Values estimated by a neural network for possibly hypothetical materials (not simulated directly).

amorphous Zr54Sr40Sc6 oxynitride with 8% N
functional: ML-r²SCAN+rVV10
remark: a learned potential made the glass
Young's modulus (Y): 90 GPa

amorphous La0.42Al0.35Y0.23O1.5
functional: ML-r²SCAN+rVV10
remark: a learned potential made the glass
Young's modulus (Y): 95 GPa

amorphous Ge7Se36Si39Te18
functional: ML-r²SCAN+rVV10
remark: a learned potential made the glass
Young's modulus (Y): 24.0 GPa

amorphous Zn72In19Sn9 oxide
functional: ML-r²SCAN+rVV10
remark: a learned potential made the glass
Young's modulus (Y): 101 GPa

amorphous S78Si10Te12
functional: ML-r²SCAN+rVV10
remark: a learned potential made the glass
Young's modulus (Y): 11.7 GPa

amorphous Si70Co18Hf12 oxynitride with 28% N
functional: ML-r²SCAN+rVV10
remark: a learned potential made the glass
Young's modulus (Y): 113 GPa

amorphous Ge43P48Te9
functional: ML-r²SCAN+rVV10
remark: a learned potential made the glass
Young's modulus (Y): 54 GPa

amorphous SiO2-ZnO-Ga2O3-GeO2 (30.6 mol% ZnO, 17.5 mol% GeO2 and 9.3 mol% Ga2O3, balance SiO2)
functional: ML-r²SCAN+rVV10
remark: a learned potential made the glass
Young's modulus (Y): 71 GPa

amorphous Ag51Ge17Si32
functional: ML-r²SCAN+rVV10
remark: a learned potential made the glass
Young's modulus (Y): 62 GPa

amorphous B2O3-Al2O3-SiO2-P2O5 (30.6 mol% B2O3, 28.1 mol% Al2O3 and 6.6 mol% P2O5, balance SiO2)
functional: ML-r²SCAN+rVV10
remark: a learned potential made the glass
Young's modulus (Y): 60 GPa

amorphous Sn75Ge16Zn9 oxide
functional: ML-r²SCAN+rVV10
remark: a learned potential made the glass
Young's modulus (Y): 116 GPa

amorphous P49B44Nb7
functional: ML-r²SCAN
remark: a learned potential made the glass; the modulus is about 15% above a fully relaxed glass's
Young's modulus (Y): 126 GPa

amorphous ZrO2-HfO2-Ta2O5-Lu2O3 (37.6 mol% HfO2, 16.4 mol% Ta2O5 and 4.8 mol% Lu2O3, balance ZrO2)
functional: ML-r²SCAN+rVV10
remark: a learned potential made the glass
Young's modulus (Y): 126 GPa

amorphous Sn23Te56Zr21
functional: ML-r²SCAN+rVV10
remark: a learned potential made the glass
Young's modulus (Y): 30.2 GPa

amorphous Pd0.6Zr0.4
functional: ML-r²SCAN
remark: a learned potential made the glass; the modulus is about 15% above a fully relaxed glass's
Young's modulus (Y): 87 GPa

amorphous S35Te65
functional: ML-r²SCAN+rVV10
remark: a learned potential made the glass
Young's modulus (Y): 17.7 GPa

amorphous Y0.51In0.31Al0.18O1.5
functional: ML-r²SCAN+rVV10
remark: a learned potential made the glass
Young's modulus (Y): 113 GPa

amorphous Al0.45Si0.4Ca0.15OxNy (N/(N+O) = 0.28)
functional: ML-r²SCAN+rVV10
remark: a learned potential made the glass
Young's modulus (Y): 130 GPa

amorphous H29Ta71 (mass density 3.125 g cm⁻³)
functional: ML-r²SCAN+rVV10
remark: a learned potential made the glass
Young's modulus (Y): 318 GPa

amorphous La51Al49 oxide
functional: ML-r²SCAN+rVV10
remark: a learned potential made the glass
Young's modulus (Y): 92 GPa

amorphous Al66Ti25Si9 oxide
functional: ML-r²SCAN+rVV10
remark: a learned potential made the glass
Young's modulus (Y): 141 GPa

amorphous Mg51Si28Zn21 oxide
functional: ML-r²SCAN+rVV10
remark: a learned potential made the glass
Young's modulus (Y): 104 GPa

amorphous N54La46 oxide
functional: ML-r²SCAN+rVV10
remark: a learned potential made the glass
Young's modulus (Y): 54 GPa

amorphous B10Co60Fe16Si14
functional: ML-r²SCAN
remark: a learned potential made the glass; the modulus is about 15% above a fully relaxed glass's
Young's modulus (Y): 171 GPa